Estimates for ideal, clean interfaces

[ML-predicted r²SCAN+rVV10] hexagonal WC(10-11) on top of δ-Ni2Si(101): W_sep = 4.51 J/m^2
[ML-predicted r²SCAN+rVV10] Zr-terminated aluminium diboride-type ZrB2(0001)–Ca(111) interface (remark: this method has passed no lab check, and failed one on pairs that react): W_sep = 2.17 J/m^2
[ML-predicted r²SCAN+rVV10] cubic MgAl2O4(111) on top of cubic ZnAl2O4(111): W_sep = 6.03 J/m^2
[ML-predicted r²SCAN+rVV10] hexagonal NdGa2(0001) on top of monoclinic TaSb2(10-1): W_sep = 2.13 J/m^2